FeCrMgBaO7 [P21/c], temperature: 300 by ML-r2SCAN => directionally averaged lattice thermal conductivity κl at 300 K for a monoisotopic composition (Peierls–Boltzmann equation, r2SCAN) 1.95 W m-1 K-1
GaRb5Se4 [Pmn21] by ML-r2SCAN+rVV10 => directionally averaged lattice thermal conductivity κl at 300 K for a monoisotopic composition (Peierls–Boltzmann equation, r2SCAN) 0.35 W m-1 K-1
CeNa3O4 [P-1], temperature: 300 by ML-r2SCAN => directionally averaged lattice thermal conductivity κl at 300 K for a monoisotopic composition (Peierls–Boltzmann equation, r2SCAN) 2.42 W m-1 K-1
Os2Dy2O7 [Fd-3m], 300 K by ML-r2SCAN => phonon thermal conductivity of the isotopically pure crystal 4.8 W m-1 K-1
Sb2TeS2 [R-3m], 300 K by ML-r2SCAN+rVV10 => phonon thermal conductivity of the isotopically pure crystal 1.38 W m-1 K-1
Sn2Mg2SeS3 [R3m], temperature: 300 by ML-r2SCAN => directionally averaged lattice thermal conductivity κl at 300 K for a monoisotopic composition (Peierls–Boltzmann equation, r2SCAN) 2.00 W m-1 K-1
BaInAlO4 [P4122], at 300 K by ML-r2SCAN => phonon thermal conductivity of the isotopically pure crystal 3.12 W m-1 K-1
CaFe2O4-type strontium yttrate, 300 K by ML-r2SCAN => phonon thermal conductivity of the isotopically pure crystal 4.3 W m-1 K-1
ordered Ba0.25Ca0.75Te [Cmmm], 300 K by ML-r2SCAN+rVV10 => phonon thermal conductivity of the isotopically pure crystal 5.0 W m-1 K-1
Cu2GaAlSc2O8 [P-1] by ML-r2SCAN => directionally averaged lattice thermal conductivity κl at 300 K for a monoisotopic composition (Peierls–Boltzmann equation, r2SCAN) 8.4 W m-1 K-1
Cs3Ir4O4(PO4)3 [P1], at 300 K by ML-r2SCAN+U => phonon thermal conductivity of the isotopically pure crystal 1.59 W m-1 K-1
CeTl4S4 [Ibca], 300 K by ML-r2SCAN+rVV10 => phonon thermal conductivity of the isotopically pure crystal 0.64 W m-1 K-1
VKO2 [C2/m], 300 K by ML-r2SCAN+U => phonon thermal conductivity of the isotopically pure crystal 10.8 W m-1 K-1
ZnCuAgSiTe4 [I-4] by ML-r2SCAN => directionally averaged lattice thermal conductivity κl at 300 K for a monoisotopic composition (Peierls–Boltzmann equation, r2SCAN) 3.15 W m-1 K-1
MgHfKTeS3 [P-1], 300 K by ML-r2SCAN+rVV10 => phonon thermal conductivity of the isotopically pure crystal 1.54 W m-1 K-1
KNdGeS4 [P21], at 300 K by ML-r2SCAN+rVV10 => phonon thermal conductivity of the isotopically pure crystal 0.97 W m-1 K-1
VCa5N5 [Pbcm] by ML-r2SCAN => directionally averaged lattice thermal conductivity κl at 300 K for a monoisotopic composition (Peierls–Boltzmann equation, r2SCAN) 4.2 W m-1 K-1
Be7GeO8 [P3m1], temperature: 300 by ML-r2SCAN+rVV10 => directionally averaged lattice thermal conductivity κl at 300 K for a monoisotopic composition (Peierls–Boltzmann equation, r2SCAN) 50 W m-1 K-1
Ti3SnO8 [P-1] by ML-r2SCAN => directionally averaged lattice thermal conductivity κl at 300 K for a monoisotopic composition (Peierls–Boltzmann equation, r2SCAN) 4.7 W m-1 K-1
Sn9Ni6Zn4Ti6O40 [C2/m] by ML-r2SCAN => directionally averaged lattice thermal conductivity κl at 300 K for a monoisotopic composition (Peierls–Boltzmann equation, r2SCAN) 8.7 W m-1 K-1
MgAgF3 [Pnma], 300 K by ML-r2SCAN+U => phonon thermal conductivity of the isotopically pure crystal 2.04 W m-1 K-1
WNa5SbSe8 [Pnc2], 300 K by ML-r2SCAN+rVV10 => phonon thermal conductivity of the isotopically pure crystal 0.40 W m-1 K-1
Ba2LaTaO6 [P-1], at 300 K by ML-r2SCAN => phonon thermal conductivity of the isotopically pure crystal 1.21 W m-1 K-1
ThLiCsB3Se6 [P21/m], 300 K by ML-r2SCAN+rVV10 => phonon thermal conductivity of the isotopically pure crystal 0.57 W m-1 K-1
chromium orthophosphate (CrPO4) [Fm-3m], 300 K by ML-r2SCAN+U => phonon thermal conductivity of the isotopically pure crystal 26.9 W m-1 K-1
VH23C13O3 [P-1] by ML-r2SCAN+rVV10 => directionally averaged lattice thermal conductivity κl at 300 K for a monoisotopic composition (Peierls–Boltzmann equation, r2SCAN) 1.77 W m-1 K-1
Ca2Ti7O16 [F-43m] by ML-r2SCAN => directionally averaged lattice thermal conductivity κl at 300 K for a monoisotopic composition (Peierls–Boltzmann equation, r2SCAN) 2.05 W m-1 K-1
Rb5Ga5Hg5Se9S6 [C2/c], temperature: 300 by ML-r2SCAN => directionally averaged lattice thermal conductivity κl at 300 K for a monoisotopic composition (Peierls–Boltzmann equation, r2SCAN) 0.283 W m-1 K-1
Zn2Ra2GeSe6 [Pnma], 300 K by ML-r2SCAN+rVV10 => phonon thermal conductivity of the isotopically pure crystal 0.74 W m-1 K-1
Sr3CaMg7Cd3O14 [P1], at 300 K by ML-r2SCAN => phonon thermal conductivity of the isotopically pure crystal 3.6 W m-1 K-1
MgSn3GeAu2S10 [P-42c], temperature: 300 by ML-r2SCAN+D3 => directionally averaged lattice thermal conductivity κl at 300 K for a monoisotopic composition (Peierls–Boltzmann equation, r2SCAN) 0.45 W m-1 K-1
SnSc2O5 [P21/c], 300 K by ML-r2SCAN => phonon thermal conductivity of the isotopically pure crystal 6.2 W m-1 K-1